Estimates, from a fitted model

# ML-estimated band-gap energy [eV]; ML-estimated Debye temperature θ_D [kelvins]; ML-estimated enthalpy of formation ΔH_f [eV/atom]; ML-estimated volume per atom [Å³]
Zr2Ru2.97Fe0.03Sb2: 0.51 359 -0.73 17.82
NdB2.35In0.65O6: 5.0 491 -2.93 11.05
GeO0.4Te0.6: 0.8 195 -0.53 24.1
ordered CdSe0.5Te0.5: 1.4 169 -0.60 30.5
Zr0.05Pd0.95O: 0.68 339 -0.80 11.81
Al2(CN2)3: 4.7 611 -0.45 11.48
RuGe0.16Si1.84: 0.76 575 -0.49 13.91
NbAgP2S6: 1.5 229 -0.52 21.0